Within ML-r2SCAN+rVV10, CsGe2SbSe3S3 [Pm] (evaluated at temperature T = 300 K) is found to have a frequency ω at which the normalized cumulative κ_L reaches 50% of 26.6 cm^-1. Within ML-r²SCAN, KNa(NO3)2 [P2_1/c] is found to have an elastic stiffness constant C11 of 36 GPa. Mn2V5FePtO13 [I4/mcm] was studied in ML-r2SCAN+U, where its energetic preference for ferromagnetism over the lowest-lying alternative ordering equals -31 meV per magnetic atom. intermetallic Zr2CuPd18Pt9 [P4_2/mnm] was studied in ML-r²SCAN, where its transverse acoustic velocity equals 2.17 km s⁻¹.